# Properties predicted by machine learning for materials that may not exist (not calculations)

We ran ML-r2SCAN with hybrid band edges on Hf₀.₆In₀.₄O₁.₈/4H-SiC (remark: a learned potential made the glass; this method failed a lab check) and found that its electron barrier from 4H-SiC into Hf₀.₆In₀.₄O₁.₈ is -0.71 eV.

When TaO₁.₅₂N₀.₆₅/3C-SiC is calculated with ML-r2SCAN with hybrid band edges (remark: a learned potential made the glass; this method failed a lab check), the electron barrier from 3C-SiC into Ta₁O₁.₅₂N₀.₆₅ is 0.78 eV.

When Sc₀.₈Sn₀.₂O₁.₃₇N₀.₁₅/GaN is calculated with ML-r2SCAN with hybrid band edges (remark: a learned potential made the glass; this method failed a lab check), the electron barrier from GaN into Sc₀.₈Sn₀.₂O₁.₃₇N₀.₁₅ is 0.78 eV.

We ran ML-r2SCAN with hybrid band edges on Ti₀.₉Zr₀.₁O₁.₇₁N₀.₁₉/4H-SiC (remark: a learned potential made the glass; this method failed a lab check) and found that its electron barrier from 4H-SiC into Ti₀.₉Zr₀.₁O₁.₇₁N₀.₁₉ is -0.61 eV.

When MgTiO₃/ML MoS₂ is calculated with ML-r2SCAN with hybrid band edges (remark: a learned potential made the glass; this method failed a lab check), the electron barrier from MoS₂ into MgTiO₃ is 1.80 eV.

When Si₀.₇Er₀.₃O₁.₈₅/ML WS₂ is calculated with ML-r2SCAN with hybrid band edges (remark: a learned potential made the glass; this method failed a lab check; 4f levels left out), the electron barrier from WS₂ into Si₀.₇Er₀.₃O₁.₈₅ is 2.39 eV.

When Zn₀.₉Si₀.₁O₁.₁/Ge₇Sn is calculated with ML-r2SCAN with hybrid band edges (remark: a learned potential made the glass; this method failed a lab check), the electron barrier from Ge₇Sn into Zn₀.₉Si₀.₁O₁.₁ is 0.90 eV.

When Al₀.₈Zn₀.₂O₁.₄/AlGaAs₂ is calculated with ML-r2SCAN with hybrid band edges (remark: a learned potential made the glass; this method failed a lab check), the electron barrier from AlGaAs₂ into Al₀.₈Zn₀.₂O₁.₄ is 0.76 eV.

We ran ML-r2SCAN with hybrid band edges on Ta₂O₅/Ga₂AsP (remark: a learned potential made the glass; this method failed a lab check) and found that its electron barrier from Ga₂AsP into Ta₂O₅ is 0.72 eV.

We ran ML-r2SCAN with hybrid band edges on Sc₀.₈B₀.₂O₁.₅/ML MoS₂ (remark: a learned potential made the glass; this method failed a lab check) and found that its electron barrier from MoS₂ into Sc₀.₈B₀.₂O₁.₅ is 2.80 eV.

We ran ML-r2SCAN with hybrid band edges on amorphous Si0.7Y0.3O1.85 on 4H-SiC (remark: a learned potential made the glass; this method failed a lab check) and found that its electron barrier from 4H-SiC into Si₀.₇Y₀.₃O₁.₈₅ is 2.11 eV.

We ran ML-r2SCAN with hybrid band edges on Ge₀.₈Al₀.₂O₁.₉/GaN (remark: a learned potential made the glass; this method failed a lab check) and found that its electron barrier from GaN into Ge₀.₈Al₀.₂O₁.₉ is 1.29 eV.

When ErAmO₃/ML MoS₂ is calculated with ML-r2SCAN with hybrid band edges (remark: a learned potential made the glass; this method failed a lab check; 4f levels left out), the electron barrier from MoS₂ into ErAmO₃ is 2.93 eV.

When La₂S₃/ML MoSe₂ is calculated with ML-r2SCAN with hybrid band edges (remark: a learned potential made the glass; this method failed a lab check), the electron barrier from MoSe₂ into La₂S₃ is 2.10 eV.

When Al₀.₅Ti₀.₅O₁.₅N₀.₁₇/3C-SiC is calculated with ML-r2SCAN with hybrid band edges (remark: a learned potential made the glass; this method failed a lab check), the electron barrier from 3C-SiC into Al₀.₅Ti₀.₅O₁.₅N₀.₁₇ is 1.05 eV.

When amorphous P2O5 on GaN is calculated with ML-r2SCAN with hybrid band edges (remark: a learned potential made the glass; this method failed a lab check), the electron barrier from GaN into P₂O₅ is 4.82 eV.

We ran ML-r2SCAN with hybrid band edges on B₀.₅P₀.₅O₁.₂₂N₀.₅₂/4H-SiC (remark: a learned potential made the glass; this method failed a lab check) and found that its electron barrier from 4H-SiC into B₀.₅P₀.₅O₁.₂₂N₀.₅₂ is 3.84 eV.

We ran ML-r2SCAN with hybrid band edges on Ga₀.₈Si₀.₂O₁.₁₆N₀.₂₉/4H-SiC (remark: a learned potential made the glass; this method failed a lab check) and found that its electron barrier from 4H-SiC into Ga₀.₈Si₀.₂O₁.₁₆N₀.₂₉ is -0.58 eV.

We ran ML-r2SCAN with hybrid band edges on Ti₀.₈Nb₀.₂O₂.₁/SiGe₃ (remark: a learned potential made the glass; this method failed a lab check) and found that its electron barrier from SiGe₃ into Ti₀.₈Nb₀.₂O₂.₁ is 0.72 eV.

When Sc₀.₆Zr₀.₄Te₁.₄₆N₀.₁₆/ML MoS₂ is calculated with ML-r2SCAN with hybrid band edges (remark: a learned potential made the glass; this method failed a lab check), the electron barrier from MoS₂ into Sc₀.₆Zr₀.₄Te₁.₄₆N₀.₁₆ is 1.36 eV.

We ran ML-r2SCAN with hybrid band edges on amorphous Sr0.6La0.4O1.2 on monolayer MoSe2 (remark: a learned potential made the glass; this method failed a lab check) and found that its electron barrier from MoSe₂ into Sr₀.₆La₀.₄O₁.₂ is 2.97 eV.

We ran ML-r2SCAN with hybrid band edges on Ti₀.₇Sc₀.₃O₁.₁₃N₀.₄₈/InP (remark: a learned potential made the glass; this method failed a lab check) and found that its electron barrier from InP into Ti₀.₇Sc₀.₃O₁.₁₃N₀.₄₈ is 1.02 eV.

When Sc₀.₇In₀.₃O₁.₅/GaAs is calculated with ML-r2SCAN with hybrid band edges (remark: a learned potential made the glass; this method failed a lab check), the electron barrier from GaAs into Sc₀.₇In₀.₃O₁.₅ is 0.79 eV.

When Pr₀.₆Si₀.₄O₁.₇/GaN is calculated with ML-r2SCAN with hybrid band edges (remark: a learned potential made the glass; this method failed a lab check; 4f levels left out), the electron barrier from GaN into Pr₀.₆Si₀.₄O₁.₇ is 2.43 eV.